According to an ML model of a dielectric-dependent hybrid + SOC, the Ba0.5Pb0.5Zr0.25Ti0.75O3/PbTiO3 heterojunction grown on SrTiO3(001) (remark: this method failed a lab check) has a valence band offset (first layer relative to the second layer) of -0.32 eV.
According to ML-DD-RSH-CAM, the point defect V_S in Y2ScAu3S6 in No. 61 (remark: further charges may be stable) has a (0/1-) charge transition level above the VBM of 2.58 eV.
According to ML-r2SCAN+rVV10, Ca2GeSe4 in No. 62 has a hole effective mass of 1.43 mₑ.
At the ML-r2SCAN with hybrid band edges level, a-Ga2Si2O7 on a 1L-MoS2 substrate (remark: a learned potential made the glass; this method failed a lab check) shows a conduction band offset (insulator relative to the semiconductor) of 1.26 eV.
According to ML-r²SCAN, CH4LaNaO7P2 in P21/c (remark: without LO-TO splitting) has a highest optical phonon frequency at Γ of 3367 1/cm.
At the ML-r2SCAN+rVV10 level, monolayer SnO on RuO2(110) shows an unrelaxed separation energy per unit area of 1.58 J/m2.
According to ML-r2SCAN+rVV10, a-In0.45Ge0.07S0.48 (remark: a learned potential made the glass) has an elastic modulus of 44.9 GPa.
According to ML-r2SCAN+rVV10 with HSE06 band edges, MAX-phase V2GaC(0001) on top of tetragonal Sr4P2O(101) (remark: this method failed a lab check) has a Schottky barrier to the conduction band of 0.06 eV.
According to ML-r²SCAN, ZnTiO3 (zinc metatitanate) in No. 167 has a rigidity modulus of 105 GPa.
At the ML-r2SCAN+rVV10 level, NaAgIn2Te4 in No. 15 shows an average LTC at 300 K excluding isotope scattering, from r2SCAN Boltzmann transport calculations of 0.42 W m-1 K-1.
According to ML-r2SCAN+rVV10, a-La0.6Ca0.27P0.13O1.49 (remark: a learned potential made the glass) has a ρ of 5.17 g cm⁻³.
At the ML-r²SCAN level, amorphous zirconium strontium niobium oxynitride (Sr/(Zr+Sr+Nb) = 0.15, Nb/(Zr+Sr+Nb) = 0.11, N/(N+O) = 0.27) (remark: a learned potential made the glass) shows a static relative permittivity of 24.2.
At the ML-r2SCAN+rVV10 level, spinel MnRh2O4 shows a rigidity modulus of 50 GPa.
According to ML-HSE, CeVO4 (cerium orthovanadate) in No. 14 has a formation energy from the elements of -3.16 eV atom⁻¹.
At the ML-r2SCAN+rVV10 level, Ga2Te5 (digallium pentatelluride) in No. 87 shows a hole effective mass of 0.47 mₑ.
According to ML-r2SCAN+rVV10, ordered Hg0.125Cd0.875Se(111) surface in No. 216 has a surface energy σ of 0.56 J/m2.
According to ML-r2SCAN+rVV10, a-In0.12Ge0.32Se0.56 (remark: a learned potential made the glass) has an elastic modulus of 28.1 GPa.
At the ML-r2SCAN+rVV10 with HSE06 band edges level, the hexagonal GaN(0001)A/tetragonal AgAlS2(101) heterojunction shows a valence band offset (film relative to the substrate) of -0.82 eV.
According to ML-r2SCAN+rVV10, Cs3Na2AuBi2 in No. 166 has an electron band mass of 0.184 mₑ.
According to ML-r2SCAN+rVV10, Tl2CaTa2O7 in C2/m has an electron band mass of 0.50 mₑ.
At the ML-r2SCAN+rVV10 level, NbTe2 (2L) (remark: this method failed a lab check) shows a separation work of 0.452 J/m2.
According to ML-HSE, the point defect Y_i in Y3ScO6 in No. 148 (remark: further charges may be stable) has a (0/1-) charge transition level above the VBM of 5.70 eV.
According to ML-r2SCAN+rVV10, amorphous Mo48P35B17 oxide (remark: a learned potential made the glass) has an E_form of -2.31 eV atom⁻¹.
According to ML-r2SCAN+rVV10 with HSE06 band edges, the tetragonal MgAs4(100)/stannite Ag2ZnSnS4(001) heterojunction has a valence band offset (film relative to the substrate) of 0.54 eV.